Estimates, from a fitted model

# ML-estimated band gap [eV]; ML-estimated bulk modulus [gigapascals]
CsNdCdO3 [Cmcm] = 3.6 70
potassium rubidium tin selenide K3RbSn3Se8 = 2.1 16
barium zinc vanadium oxide Ba0.06Zn2.94V2O8 = 2.9 110
rubidium samarium tin selenide RbSmSnSe4 [P212121, no. 19] = 1.9 21
Cs0.3Li2.7P = 1.9 26
Ga6Te10Sn = 1.1 29
CuIn5Te6 = 0.8 30
Ba3SrZn4SO7 = 3.5 90
GaSiAgS4 = 3.4 45
Ba0.9Ca0.1GdCuTe3 = 1.3 39
K0.36Cs1.64TeBr6 = 2.2 14
zinc cadmium phosphide Zn1.25Cd1.75P2 [P42/nmc, no. 137] = 0.9 68
RbNa2NdSnO5 = 3.9 78
AlBr4Hg4P2 = 2.1 26
zinc germanide Zn2Ge3 = 0.73 70
barium tin bismuth telluride Ba3Sn2.6Bi0.4Te8 = 0.66 26
Cd0.2In0.39Sb0.8Te0.61 = 0.62 30
NaV3Zn4S12 = 1.6 34
Zn0.55Ga0.45P0.64S0.36 = 2.3 80
lutetium neodymium indium sulfide Lu0.95Nd0.05In3S6 = 1.3 71
barium ytterbium oxide BaYb2O4 = 4.4 120
Mg9As4S15 [R3m] = 2.9 50
cesium rubidium fluoride Cs0.8Rb0.2F = 9.6 26
EuAg2GeTe4 = 1.1 33
Li0.04Na0.96AsSe2 = 1.7 21
BaTiN2 [P4/nmm] = 1.6 100
holmium manganese cobalt oxide HoMn0.94Co0.06O3 = 1.4 180
B0.4Ga0.6N = 4.4 220
CdBr1.2Cl0.8 = 5.0 22
CsTb2Na3Te5 = 1.7 23
Ba2Sb2Se3O2 = 1.7 35
copper indium sulfide CuIn2S4 = 1.1 69